Surrogate-model predictions for materials that may not exist (not first-principles results).

We ran ML-r2SCAN+rVV10 on Th5Ge30N3 (P2_1/c) and found that its cohesive energy is 4.80 eV per atom.

When BaAgAu2F12 (C2) is calculated with ML-r²SCAN, the cohesive energy is 3.17 eV per atom.

We ran ML-r²SCAN on KSbTeSe (P2_1/m) and found that its cohesive energy is 2.73 eV per atom.

We ran ML-r²SCAN on Y2Rh2Ga (Immm) and found that its cohesive energy is 5.32 eV per atom.

When Ba6Ti5PdPt7Rh (P1) is calculated with ML-r²SCAN, the cohesive energy is 5.02 eV per atom.

We ran ML-r²SCAN on CuMnBi2Se5 (Cmc2_1) and found that its cohesive energy is 3.13 eV per atom.

We ran ML-r²SCAN on Ba3AlO5 (P2_1/m) and found that its cohesive energy is 5.51 eV per atom.

We ran ML-r²SCAN on Ti15MnC15H (P-3m1) and found that its cohesive energy is 6.84 eV per atom.

We ran ML-r²SCAN on TiInCuIrRh3 (P-1) and found that its cohesive energy is 5.37 eV per atom.

When Y8TaZn2GaGe2 (P4/nmm) is calculated with ML-r²SCAN, the cohesive energy is 4.38 eV per atom.

We ran ML-r²SCAN on CaSrPt2Sb2 (R3) and found that its cohesive energy is 4.43 eV per atom.

When ordered CsHg0.75Zn0.25In0.5Al0.5Te3 (C2/c) is calculated with ML-r²SCAN, the cohesive energy is 2.58 eV per atom.

When MnRh5Te8 (F-43m) is calculated with ML-r²SCAN, the cohesive energy is 3.91 eV per atom.

We ran ML-r2SCAN+rVV10 on ordered NaScTe0.5S1.5 (P2_1) and found that its cohesive energy is 4.64 eV per atom.

When La12Gd2Sn3AsI17 (Cm) is calculated with ML-r2SCAN+rVV10, the cohesive energy is 4.30 eV per atom.

We ran ML-r²SCAN on Ti8Zn5In3Sn3Bi2Sb9 (Pm) and found that its cohesive energy is 3.26 eV per atom.

We ran ML-r²SCAN on Ti5Ag2Si8 (Pmmm) and found that its cohesive energy is 4.86 eV per atom.

We ran ML-r2SCAN+rVV10 on BiSe2 (Cmcm) and found that its cohesive energy is 2.93 eV per atom.

When NaEuF3 (R-3c) is calculated with ML-r²SCAN, the cohesive energy is 4.72 eV per atom.

We ran ML-r²SCAN on Sn5Mo (C2/m) and found that its cohesive energy is 3.53 eV per atom.

When La3Ag5 (Fdd2) is calculated with ML-r²SCAN, the cohesive energy is 3.52 eV per atom.

When Zr2Rh4Pt2B (I4/mmm) is calculated with ML-r²SCAN, the cohesive energy is 6.58 eV per atom.

We ran ML-r²SCAN on ScW4N6 (P-31m) and found that its cohesive energy is 6.69 eV per atom.

When Sc2ZrGe3 (Cmcm) is calculated with ML-r²SCAN, the cohesive energy is 5.09 eV per atom.